Surrogate-model predictions for possibly hypothetical materials (not simulated directly):

[ML-DFT-r2SCAN] orthorhombic Zn3Pd2P3 (Cmcm, orthorhombic): interband ε2 at 3 eV = 15
[ML-r2SCAN+rVV10] trigonal AgHf2Te6 (P-3m1, trigonal): density of states at the Fermi level = 0.38 per eV per atom
[ML-r2SCAN+rVV10] Sn4GeTe6 (Cc): energy distance from the lowest conduction band to the next = 0.1 eV
[ML-HSE06+SOC] junction between Ga0.5625In0.4375Sb and AlSb0.8125As0.1875, strained to AlSb (001): predicted band gap of the second layer = 1.4 eV
[ML-DFT-r2SCAN] tetragonal Sr2MgWO6 (I4/m, tetragonal): Eg (r2SCAN, no SOC) = 3.5 eV
[ML-DFT-r2SCAN] tetragonal Mg2Ta3ZnNi2Pt3Rh (P4/nmm, tetragonal): Debye-averaged speed of sound = 2.4 km/s
[ML-DFT-r2SCAN] monoclinic V2Ga6Rh (C2/m, monoclinic): spin polarisation at the Fermi level = 3 %
[ML-r2SCAN+rVV10 with HSE06 band edges] GaAs (110) [F-43m] grown on PbI2 (0001) [P63mc] [4H polytype]: conduction band offset Ec(film) − Ec(substrate) = 0.5 eV
[ML-r2SCAN and r2SCAN+rVV10] rhombohedral Sr4LaY3Te4As4 (R3m, rhombohedral): birefringence δ = 0.16
[ML-DFT-r2SCAN] orthorhombic ZrGaPt (Pnma, orthorhombic): Pugh's ratio B/G = 2.5
[ML-DFT-r2SCAN] orthorhombic Pt2Sb (Aea2, orthorhombic): reflectivity (450 nm) = 57 %
[ML-DFT-r2SCAN] rhombohedral HgCaNF (R3m, rhombohedral): highest electromechanical coupling k² in the thickness-shear mode = 1 %
[ML-r2SCAN+rVV10] trigonal Al2VSe4 (P-3m1, trigonal): lattice vibrational free energy at 100 K = 34 meV/atom
[ML-DFT-r2SCAN] Sc6Pt5Sn (Immm): ε″(633 nm) = 7
[ML-DFT-r2SCAN] orthorhombic YAl5Fe10Be2 (Imm2, orthorhombic): cohesive energy = 4.4 eV atom⁻¹
[ML-r2SCAN+rVV10] rhombohedral KIn2AcBr6 (R3, rhombohedral): formation energy with SOC = -1.6 eV atom⁻¹